Task: estimate the ML-r2SCAN+rVV10 with HSE06 band edges result for SrF$_{2}$ (111) (Fm$\bar{3}$m) on CoAl$_{2}$O$_{4}$ (100) (Fd$\bar{3}$m).
Answer: VBM of SrF$_{2}$ relative to CoAl$_{2}$O$_{4}$ -3.44 eV

Q: What does ML-r2SCAN+rVV10 give for KTeO2F [Cm]?
A: The estimated energy band gap is 3.74 eV.

Q: What does ML-DD-RSH-CAM give for a native Gd interstitial in gadolinium iron oxide Gd$_{2}$Fe$_{3}$O$_{8}$ [C2, monoclinic] (remark: further charges may be stable)?
A: The transition level ε(0/+) measured from the VBM is 2.50 eV.

Task: estimate the ML-HSE06 with spin–orbit coupling result for the Zn$_{0.0625}$Cd$_{0.0625}$Mg$_{0.875}$S/In$_{x}$Ga$_{1-x}$P (x = 0.875) heterojunction, (001) orientation, at the in-plane lattice constant of GaAs (remark: this method failed a lab check).
Answer: VBM of Zn$_{0.0625}$Cd$_{0.0625}$Mg$_{0.875}$S relative to In$_{0.875}$Ga$_{0.125}$P -2.00 eV

Task: estimate the ML-r2SCAN result for the lithium copper titanium sulfide Li$_{2}$Cu$_{2}$TiS$_{4}$ [I$\bar{4}$2m, tetragonal] (for T = 300 K).
Answer: lattice thermal conductivity κ$_{pure}$ of isotopically pure material 4.5 W m-1 K-1

Q: What does ML-r2SCAN give for a-Ge$_{0.23}$As$_{0.07}$Te$_{0.07}$Se$_{0.63}$ (remark: a learned potential made the glass)?
A: The static dielectric constant is 9.1.

Q: What does ML-r2SCAN with HSE06 band edges give for LaGa$_{2}$ on GaN (000$\bar{1}$) (remark: this method failed a lab check)?
A: The Schottky barrier to the conduction band is 1.02 eV.

Task: estimate the ML-HSE06 result for Mg$_{3}$SnP$_{2}$Se$_{2}$ [Pnma, orthorhombic].
Answer: estimated energy band gap 2.14 eV

Task: estimate the ML-r2SCAN result for CaY6SbS7 [F-43m].
Answer: electrical resistivity at 300 K 39.7 μΩ-cm

Task: estimate the ML-r2SCAN result for the (01$\bar{1}$2) surface of francium ytterbium sulfide FrYbS$_{2}$ [R$\bar{3}$m, rhombohedral].
Answer: surface formation energy 0.35 J m-2

Task: estimate the ML-PBEsol result for the La-Co-Pt compound LaCoPt$_{4}$ [P6/mmm, hexagonal].
Answer: compression modulus 193 GPa

Task: estimate the ML-HSE06 result for the barium silver fluoride Ba$_{4}$Ag$_{6}$F$_{19}$ [I23, cubic].
Answer: estimated energy band gap 0.00 eV

Task: estimate the ML-r2SCAN+rVV10 result for amorphous Si97Mg3 oxynitride with 20% N (remark: a learned potential made the glass).
Answer: material density 2.44 g/cm3

Q: What does ML-r2SCAN give for CuAl$_{2}$ on InP (001)?
A: The γ$_{int}$ is 0.68 J m-2.

Q: What does ML-PBE0 give for K4Sn2Si3Te12 [R-3c]?
A: The E$_{f}$ is -0.49 eV/atom.

Q: What does ML-r2SCAN give for CaIrAuO5 [P-1]?
A: The compression modulus is 93 GPa.